Machine-learning estimates, not calculations

We ran ML-estimated r2SCAN+rVV10 on cubic ZrIr3(110)/rhombohedral LaCuO3(10-14) and found that its ideal work of separation is 3.87 J/m2.
We ran ML-estimated r2SCAN+rVV10 on Bi(0001) on top of polar orthorhombic hafnia-type ZrO2(100) (remark: this method failed a lab check: a work of adhesion's change between two substrates) and found that its ideal work of separation is 0.38 J/m2.
We ran ML-estimated r2SCAN+rVV10 on R-3m BaTiF6(10-10) on P-421m BaSe3(001) and found that its ideal work of separation is 0.43 J/m2.
We ran ML-estimated r2SCAN+rVV10 on Ca(001) on top of Mo2B(101) (remark: this method has passed no lab check, and failed one on pairs that react) and found that its ideal work of separation is 2.19 J/m2.
We ran ML-estimated r2SCAN+rVV10 on orthorhombic CaAg(010)/orthorhombic GeSe(100) (remark: this method failed a lab check: work of separation) and found that its ideal work of separation is 1.23 J/m2.
When hexagonal Tc(10-10)/cubic TiW(100) [bcc (100)] is calculated with ML-estimated r2SCAN+rVV10, the ideal work of separation is 4.86 J/m2.
When cubic TiN(100)/cubic RbH(100) is calculated with ML-estimated r2SCAN+rVV10 (remark: this method failed a lab check: work of separation), the ideal work of separation is 0.53 J/m2.
We ran ML-estimated r2SCAN+rVV10 on cubic MgAu(110)/hexagonal Pt2B(0001) and found that its ideal work of separation is 3.05 J/m2.